Properties predicted by machine learning for possibly hypothetical materials (not calculations)

With ML-HSE06, we obtain for ordered Mg₀.₇₅Hg₀.₂₅Te (R3m) an electronic permittivity of 6.20.
With ML-HSE06, we obtain for ordered SiTe₁.₅S₀.₅ (Cm) an electronic permittivity of 5.73.
With ML-HSE06, we obtain for Sr₃AlN₃ (P6₃/m) an electronic permittivity of 5.15.
Calculations on Si3F10 (P1) with ML-r2SCAN yield an electronic permittivity by r2SCAN of 1.93.
With ML-r2SCAN, we obtain for La₄Cu₃MoO₁₂ (P2₁/m) an electronic permittivity by r2SCAN of 5.56.
With ML-HSE06, we obtain for In3ScP4 (P-43m) an electronic permittivity of 8.4.
With ML-r²SCAN and r²SCAN+rVV10, we obtain for CdInAlTe₄ (I4̄) an electronic permittivity of 7.90.
Calculations on Rb3V(PO4)2 (P-3m1) with ML-r2SCAN yield an electronic permittivity of 3.05.
With ML-HSE06, we obtain for GdAsO₃ (Pnma) an electronic permittivity of 4.28.
Calculations on LuCuO₂ (P6₃/mmc) with ML-r2SCAN yield an electronic permittivity by r2SCAN of 4.74.
Calculations on NdBeAl3Pb2O9 (C222) with ML-HSE06 yield an electronic permittivity of 3.74.
Calculations on Ba₂YGaTe₅ (C2) with ML-r2SCAN yield an electronic permittivity by r2SCAN of 7.34.
With ML-HSE06, we obtain for BaY₂CaO₅ (Immm) an electronic permittivity of 3.72.
Calculations on Zn2CrCoW2O12 (R3) with ML-HSE06 yield an electronic permittivity of 5.63.
Calculations on RbTl(SeO4)2 (R32) with ML-HSE06 yield an electronic permittivity of 2.86.
With ML-HSE06, we obtain for Cu₂Al₂O₅ (Pna2₁) an electronic permittivity of 3.67.